Task: estimate the ML-r²SCAN result for crystalline HfAlC<sub>2</sub> on an Al<sub>2</sub>O<sub>3</sub> substrate (remark: a learned potential made the glass; this method failed a lab check).
Answer: effective work function 3.6 eV

Task: estimate the ML-r2SCAN+rVV10 result for NaAg<sub>2</sub>NbSe<sub>4</sub> [P-42m, no. 111].
Answer: hole mass 0.9 m_e

Task: estimate the ML-r²SCAN result for Be<sub>3</sub>Zr on a ZrO<sub>2</sub> substrate, with 2 interfacial O atoms per nm² (remark: a learned potential made the glass; this method failed a lab check).
Answer: effective work function 3.7 eV

Q: What does ML-r²SCAN give for the (0001) surface of LiTh2Al4FeSi6 [P-3m1]?
A: The work function is 3.3 eV.

Task: estimate the ML-r2SCAN+U result for Ni and Ta on each other's sites in NiTa2O6 [P42/mnm] (charge: 0).
Answer: energy to exchange two nearby atoms 0.9 eV

Task: estimate the ML-r2SCAN+U result for In2Nb4O11 [Cc].
Answer: formation energy -2.6 eV/atom

Q: What does ML-r2SCAN+rVV10 give for monolayer PtS<sub>2</sub> on a HfTe<sub>2</sub> electrode?
A: The unrelaxed work of separation is 0.2 J/m².

Task: estimate the ML-HSE06 result for Ba<sub>4</sub>Sr<sub>3</sub>Al<sub>2</sub>Cu<sub>3</sub>Se<sub>3</sub>S<sub>11</sub> [P2<sub>1</sub>/c, no. 14].
Answer: predicted band gap 0.0 eV

Task: estimate the ML-r²SCAN result for Ca4MgZn10N10 [C2/m].
Answer: electronic permittivity by r2SCAN 7.0

Q: What does ML-r2SCAN with HSE06 band edges give for sulfur substituting for oxygen in ordered Hf<sub>0.875</sub>Zr<sub>0.125</sub>O<sub>2</sub> [I-4m2, no. 119] (in the growth that favours it most) (remark: further charges may be stable)?
A: The formation energy with Fermi level in mid gap is 2.0 eV.

Task: estimate the ML-r²SCAN result for HgAs<sub>2</sub>HO<sub>5</sub> [P2<sub>1</sub>/c, no. 14].
Answer: predicted band gap 3.3 eV

Task: estimate the ML-HSE06 + SOC result for the Ge–Al<sub>x</sub>Ga<sub>1−x</sub>As (x = 0.5) heterointerface, coherently strained to (001)-oriented InP (remark: this method failed a lab check).
Answer: hole barrier from the first layer into the second 0.8 eV

Task: estimate the ML-r2SCAN+rVV10 result for orthorhombic BIT [Aea2, no. 41] (remark: without LO-TO splitting).
Answer: highest zone-center phonon 835 cm-1

Task: estimate the ML-r2SCAN with hybrid band edges result for amorphous In0.5Ca0.5O1.71N0.19 on 4H-SiC (remark: a learned potential made the glass; this method failed a lab check).
Answer: electron barrier -1.6 eV

Task: estimate the ML-r²SCAN result for CuSn [P6<sub>3</sub>/mmc, no. 194] (remark: without LO-TO splitting).
Answer: highest zone-center phonon 212 cm-1

Q: What does ML-r2SCAN+rVV10 give for Cmcm Fe3Al2Si4(010) on Pnma SrZrO3(001) (remark: this method failed a lab check)?
A: The work of separation is 2.0 J/m².

Task: estimate the ML-r2SCAN+rVV10 result for amorphous (ZrO<sub>2</sub>)<sub>0.62</sub>(WO<sub>3</sub>)<sub>0.38</sub> (remark: a learned potential made the glass).
Answer: formation energy -3.0 eV/atom

Task: estimate the ML-r2SCAN+rVV10 with HSE06 band edges result for monolayer Sb<sub>2</sub>Te<sub>3</sub> on a HfTe<sub>2</sub> electrode (remark: this method failed a lab check).
Answer: electron barrier 0.4 eV

Task: estimate the ML-r²SCAN result for a (011) slab of IrSn<sub>2</sub> [Fddd, no. 70].
Answer: adsorption energy of HCOO by r2SCAN -1.5 eV

Task: estimate the ML-r2SCAN+rVV10 result for TiSi<sub>2</sub> (010) (C49 structure) covered by CuAu (101) (remark: this method failed a lab check).
Answer: work of separation 2.7 J/m²

Task: estimate the ML-HSE06 + SOC result for the In<sub>0.1875</sub>Al<sub>0.0625</sub>Ga<sub>0.75</sub>N–In<sub>0.25</sub>Al<sub>0.0625</sub>Ga<sub>0.6875</sub>N heterointerface, coherently strained to (0001)-oriented In<sub>0.0625</sub>Al<sub>0.9375</sub>N (remark: this method failed a lab check).
Answer: electron barrier from the first layer into the second -0.1 eV

Q: What does ML-r2SCAN+rVV10 give for MoCeCl7 [P2/c]?
A: The predicted band gap is 0.6 eV.

Task: estimate the ML-r²SCAN result for amorphous Si54Y40Al6 oxide (remark: a learned potential made the glass).
Answer: predicted gap with tail states 4.7 eV

Task: estimate the ML-r2SCAN+rVV10 result for CsTiPS<sub>5</sub> [P-1, no. 2].
Answer: electron effective mass 3 m_e